{"compound": "CsKMg4Zn4As4P2", "space_group": "P-1", "method": "ML-r²SCAN", "bulk modulus [GPa]": 42.6}
{"compound": "C18H32NiLu2O8P2", "space_group": "P-1", "method": "ML-r2SCAN+rVV10", "bulk modulus [GPa]": 15.7}
{"compound": "Ag3C6CoN6", "space_group": "P-31m", "method": "ML-r²SCAN", "hole effective mass mh* [m_0]": 2.61}
{"compound": "MnAs3", "space_group": "Im-3", "method": "ML-r²SCAN", "predicted band gap [eV]": 0.00}
{"compound": "HoMg3", "space_group": "P63/mmc", "method": "ML-r²SCAN", "free-carrier plasma frequency [eV]": 3.89}
{"compound": "Li5Gd4Hf4O16F", "space_group": "I-4", "method": "ML-HSE", "high-frequency relative permittivity": 3.72}
{"compound": "CuS3Y4", "space_group": "Pm-3m", "method": "ML-r²SCAN", "predicted band gap [eV]": 0.00}
{"compound": "Mg2O4Zr", "space_group": "P4_122", "system": "interstitial Zr, in the growth that favours it most", "method": "ML-r2SCAN with HSE06 band edges", "remark": "further charges may be stable", "energy of defect formation with the Fermi level at the gap centre [eV]": -1.34}
{"compound": "CsTl4Br5", "space_group": "P42/m", "method": "ML-r2SCAN+rVV10", "hole effective mass mh* [m_0]": 0.88}
{"compound": "ZnTe/In0.8125Ga0.1875As on InP(001)", "method": "ML-HSE06 + spin-orbit coupling", "remark": "this method failed a lab check", "VBO (first layer − the second layer) [eV]": 0.03}
{"compound": "In4PbSe7", "space_group": "P2/c", "method": "ML-r2SCAN+rVV10", "bulk modulus [GPa]": 27.2}
{"compound": "Mn3Pd2(001)", "space_group": "Cmcm", "method": "ML-r²SCAN", "γ_surf [J m-2]": 1.63}
{"compound": "Hf6CuPb2", "space_group": "P-3m1", "method": "ML-r²SCAN", "bulk modulus [GPa]": 112}
{"compound": "As2CrV", "space_group": "F-43m", "method": "ML-r²SCAN", "free-carrier plasma frequency [eV]": 2.42}
{"compound": "BeGa16N32Si8Zn7", "space_group": "P4/mmm", "method": "ML-r²SCAN", "bulk modulus [GPa]": 206}
{"compound": "B", "space_group": "P6_3/mmc", "system": "B vacancy diffusion, path: the easiest", "method": "ML-r2SCAN+rVV10 on a learned potential's paths", "barrier height for migration [eV]": 1.55}